Surrogate-model predictions

Crystal & Space group & Case & Theory & Result \\
\hline
bixbyite indium oxide & Ia-3 & defect pair of an interstitial vanadium atom and a substitutional Si impurity at the In site & ML-HSE & Eb (> 0 is attractive) for Fermi level at the host's own trapped hole's level -0.08 eV \\
2H-MoS2 & P63/mmc & Ag on Mo's site next to interstitial N & surrogate HSE & Eb (> 0 is attractive) for (Ag_{Mo}-N_{i})²⁻ formed from Ag_{Mo}²⁻ + N_{i}⁰ 1.11 eV \\
monoclinic zirconia & P21/c & zirconium–oxygen divacancy (VZr–VO) & ML-predicted HSE & Eb (> 0 is attractive) for (v_{O}-v_{Zr})⁰ formed from v_{O}²⁺ + v_{Zr}²⁻ 2.3 eV \\
hafnium oxide & Pca21 & defect pair of an interstitial Cu atom and a substitutional C impurity at the O site (Cu_{i}–C_{O}) & ML-estimated HSE & Eb (> 0 is attractive) for (C_{O}-Cu_{i})⁻ formed from C_{O}²⁻ + Cu_{i}⁺ 1.53 eV \\
germanium & - & defect pair of an interstitial Cl atom and a single vacancy (Cl_{i}–v_{Ge}) & ML-predicted HSE & Eb (> 0 is attractive) for (v_{Ge}-Cl_{i})⁰ formed from v_{Ge}⁻ + Cl_{i}⁺ 2.07 eV \\
magnesium oxide & - & defect pair of a substitutional K impurity at the Mg site and a substitutional Ga impurity at the Mg site (KMg–GaMg) & estimated HSE & Eb (> 0 is attractive) for (Ga_{Mg}-K_{Mg})²⁻ formed from Ga_{Mg}⁻ + K_{Mg}⁻ -0.22 eV \\
α-Al2O3 & R-3c & interstitial F next to interstitial O & ML-predicted HSE & Eb (> 0 is attractive) for EF = Ev + Eg/2 0.56 eV \\
beta-Si3N4 & P63/m & Si on N's site next to interstitial Li & surrogate HSE & Eb (> 0 is attractive) for (Si_{N}-Li_{i})²⁻ formed from Si_{N}⁻ + Li_{i}⁻ 0.56 eV \\
aluminum nitride & - & defect pair of a substitutional Na impurity at the Al site and a substitutional Lu impurity at the Al site (NaAl–LuAl) & ML-HSE & Eb (> 0 is attractive) for p-type limit, EF = Ev 0.17 eV \\
β-gallium oxide & - & defect pair of a substitutional Mo impurity at the Ga site and a substitutional Al impurity at the Ga site (MoGa–AlGa) & estimated HSE & Eb (> 0 is attractive) for neutral pair from neutral constituents -0.01 eV \\
calcium fluoride & Fm-3m & defect pair of a substitutional Se impurity at the F site and a substitutional Na impurity at the Ca site (SeF–NaCa) & ML-predicted HSE & Eb (> 0 is attractive) for n-type limit, EF = Ec -0.17 eV \\
wurtzite ZnO & P63mc & Si on Zn's site next to interstitial Be & ML-predicted HSE & Eb (> 0 is attractive) for p-type limit, EF = Ev -1.74 eV \\
α-SnO & P4/nmm & Cd on Sn's site next to Na on Sn's site & estimated HSE & Eb (> 0 is attractive) for neutral pair from neutral constituents 0.23 eV \\
cubic Y2O3 & Ia-3 & Lu on Y's site next to Ti on Y's site & ML-HSE & Eb (> 0 is attractive) for (Lu_{Y}-Ti_{Y})⁰ formed from Lu_{Y}⁰ + Ti_{Y}⁰ 0.11 eV \\
HfZrO4 & Pc & Ag on Hf's site next to B on Zr's site, an ordered alloy & ML-HSE & Eb (> 0 is attractive) for neutral pair from neutral constituents 1.42 eV \\
low quartz (silica) & - & defect pair of an interstitial Na atom and a substitutional Fe impurity at the Si site (Na_{i}–Fe_{Si}) & ML-predicted HSE & Eb (> 0 is attractive) for EF = Ev + Eg/2 1.26 eV \\
rutile tin dioxide & P42/mnm & defect pair of a substitutional Zn impurity at the Sn site and a substitutional La impurity at the Sn site (ZnSn–LaSn) & ML-estimated HSE & Eb (> 0 is attractive) for n-type limit, EF = Ec -0.53 eV \\
4H-SiC & P63mc & As on C's site next to N on C's site & ML-estimated HSE & Eb (> 0 is attractive) for p-type limit, EF = Ev -0.39 eV \\
gallium nitride & - & defect pair of a substitutional Si impurity at the Ga site and a substitutional La impurity at the Ga site (SiGa–LaGa) & ML-predicted HSE & Eb (> 0 is attractive) for neutral pair from neutral constituents 0.21 eV \\
tungstenite (tungsten disulfide) & P63/mmc & defect pair of an interstitial Na atom and a substitutional Y impurity at the W site (Na_{i}–Y_{W}) & estimated HSE & Eb (> 0 is attractive) for (Y_{W}-Na_{i})⁰ formed from Y_{W}⁻ + Na_{i}⁺ 0.59 eV \\
gallium arsenide & - & defect pair of an interstitial F atom and an interstitial Co atom (F_{i}–Co_{i}) & ML-estimated HSE & Eb (> 0 is attractive) for (Co_{i}-F_{i})⁰ formed from Co_{i}⁺ + F_{i}⁻ 0.55 eV \\
silicon & - & defect pair of a substitutional Pd atom and a substitutional Bi atom (PdSi–BiSi) & surrogate HSE & Eb (> 0 is attractive) for (Bi_{Si}-Pd_{Si})⁰ formed from Bi_{Si}⁺ + Pd_{Si}⁻ 0.57 eV \\
InGaZnO4 & P2/m & Na on In's site next to W on In's site, an ordered alloy & surrogate HSE & Eb (> 0 is attractive) for (Na_{In}-W_{In})⁰ formed from Na_{In}²⁻ + W_{In}²⁺ 1.63 eV \\
bromellite (beryllium oxide) & - & defect pair of an O self-interstitial and a substitutional K impurity at the Be site (O_{i}–K_{Be}) & ML-HSE & Eb (> 0 is attractive) for n-type limit, EF = Ec -0.07 eV \\